# Values estimated by a neural network for materials that may not exist (not first-principles results)

Calculations on CaCoIrAs<sub>2</sub> (I-4m2) with ML-r2SCAN meta-GGA yield an unscreened plasma frequency of 3.29 eV. With ML-r2SCAN meta-GGA, we obtain for Y3Ag3Ga8 (Immm) an unscreened plasma frequency of 3.01 eV. Calculations on Sc<sub>2</sub>Pt<sub>3</sub>Ga<sub>5</sub> (Cmc2<sub>1</sub>) with ML-r2SCAN meta-GGA yield an unscreened plasma frequency of 3.63 eV. With ML-r2SCAN meta-GGA, we obtain for CaYRh2 (P4/mmm) an unscreened plasma frequency of 5.74 eV. With ML-r2SCAN meta-GGA, we obtain for Sr2Pt (Pnma) an unscreened plasma frequency of 2.15 eV. Calculations on Ga5Cu5Pd3Rh2 (C2/m) with ML-r2SCAN meta-GGA yield an unscreened plasma frequency of 4.93 eV. Calculations on Y<sub>3</sub>RhCu<sub>2</sub> (C2/c) with ML-r2SCAN meta-GGA yield an unscreened plasma frequency of 2.89 eV. With ML-r2SCAN meta-GGA, we obtain for Y<sub>4</sub>GaSn<sub>3</sub> (Pmm2) an unscreened plasma frequency of 3.24 eV. Calculations on CaNi<sub>2</sub>Rh (Pnma) with ML-r2SCAN meta-GGA yield an unscreened plasma frequency of 2.80 eV. Calculations on Ba<sub>2</sub>Au<sub>3</sub>Si (Cm) with ML-r2SCAN meta-GGA yield an unscreened plasma frequency of 2.65 eV. Calculations on ordered MgAu<sub>2</sub>Sb<sub>1.5</sub>As<sub>0.5</sub> (P-4m2) with ML-r2SCAN meta-GGA yield an unscreened plasma frequency of 4.22 eV. Calculations on Y<sub>2</sub>ScTe<sub>3</sub>As (P6<sub>3</sub>/mmc) with ML-r²SCAN+rVV10 yield an unscreened plasma frequency of 0.85 eV. Calculations on BaMgGa<sub>3</sub> (I-4m2) with ML-r2SCAN meta-GGA yield an unscreened plasma frequency of 4.20 eV. Calculations on Ca<sub>2</sub>Zn<sub>3</sub>Al (Cm) with ML-r2SCAN meta-GGA yield an unscreened plasma frequency of 4.13 eV. With ML-r2SCAN meta-GGA, we obtain for La<sub>2</sub>AuZn<sub>3</sub> (Pmm2) an unscreened plasma frequency of 3.82 eV. Calculations on CaLaGe<sub>3</sub> (Fmmm) with ML-r2SCAN meta-GGA yield an unscreened plasma frequency of 2.39 eV. With ML-r2SCAN meta-GGA, we obtain for Cr<sub>3</sub>Fe<sub>3</sub>Co<sub>4</sub>Rh<sub>2</sub> (Cmmm) an unscreened plasma frequency of 3.31 eV. With ML-r2SCAN meta-GGA, we obtain for Sr<sub>2</sub>Mg<sub>2</sub>Mn<sub>2</sub>CoNi (F-43m) an unscreened plasma frequency of 2.73 eV. Calculations on La<sub>4</sub>MgSb<sub>5</sub> (I4/m) with ML-r2SCAN meta-GGA yield a r2SCAN plasma frequency of 2.23 eV. With ML-r2SCAN meta-GGA, we obtain for ordered Ba<sub>2.5</sub>Ca<sub>0.5</sub>Mg<sub>2</sub> (P4/mmm) an unscreened plasma frequency of 2.79 eV. With ML-r2SCAN meta-GGA, we obtain for YScIn (I4mm) an unscreened plasma frequency of 2.80 eV. Calculations on Ta<sub>9</sub>Nb<sub>2</sub>Fe<sub>4</sub>Mo<sub>5</sub> (C2) with ML-r2SCAN meta-GGA yield an unscreened plasma frequency of 2.95 eV. With ML-r2SCAN meta-GGA, we obtain for BaIrAu11 (P-6m2) an unscreened plasma frequency of 4.06 eV. Calculations on SrMgAuGe<sub>2</sub> (I-4m2) with ML-r2SCAN meta-GGA yield an unscreened plasma frequency of 4.39 eV.